Machine-learning estimates, not calculations

According to ML-r²SCAN+rVV10, P6₃/mmc Zn(0001) on top of I4/mcm V₅Si₃(110) has a work of separation of 2.9 J/m². According to ML-r²SCAN+rVV10, Imm2 Cu₂SnTe₃(010) on top of Fm3̄m MgS(100) (remark: this method failed a lab check: work of separation) has a work of separation of 0.27 J/m². At the ML-r²SCAN+rVV10 level, R-3m LiPb(10-11) on Pm-3m TiIr3(110) shows a work of separation of 3.09 J/m². According to ML-r²SCAN+rVV10, Pm-3m VIr3(111) on P63/mmc Er(10-10) has a work of separation of 4.25 J/m². According to ML-r²SCAN+rVV10, P6₃/mmc Re(101̄1) on top of P6₃/mmc Ta₂AlC(0001) has a work of separation of 6.4 J/m². At the ML-r²SCAN+rVV10 level, P3̄m1 HfTe₂(0001) on top of Pbam Ti₉Se₂(100) shows a work of separation of 1.6 J/m². According to ML-r²SCAN+rVV10, Im3̄m Na(110) on top of P6₃/m Nb₃Se₄(112̄0) has a work of separation of 0.9 J/m². According to ML-r²SCAN+rVV10, P63/mmc BN(0001) on F-43m YNiSb(110) has a work of separation of 0.42 J/m². At the ML-r²SCAN+rVV10 level, Im-3m Mo(110) on Pm-3m Cu3Au(100) shows a work of separation of 4.54 J/m². According to ML-r²SCAN+rVV10, I4/mmm Ca₄P₂O(110) on top of R3̄m RbHoS₂(101̄4) has a work of separation of 0.68 J/m². At the ML-r²SCAN+rVV10 level, P6̄m2 WN(101̄0) on top of F4̄3m BeS(110) (remark: this method failed a lab check: work of separation) shows a work of separation of 0.36 J/m². According to ML-r²SCAN+rVV10, Fm3̄m Cu(111) on top of P2₁2₁2₁ KAs(010) (remark: this method failed a lab check: work of separation) has a work of separation of 0.73 J/m². According to ML-r²SCAN+rVV10, C2/c BiO₂(111) on top of P6₃mc GaN(101̄0) has a work of separation of 1.98 J/m². At the ML-r²SCAN+rVV10 level, I4₁/amd YSi₂(001) on top of I4/mmm Pa(110) shows a work of separation of 3.03 J/m². At the ML-r²SCAN+rVV10 level, Fd-3m LuRh2(110) on R3c BiAlO3(11-20) (remark: this method failed a lab check: work of separation) shows a work of separation of 3.36 J/m². According to ML-r²SCAN+rVV10, Pm3̄m HfIr₃(100) on top of P6₃/mmc Nb₂GaC(0001) has a work of separation of 6.77 J/m².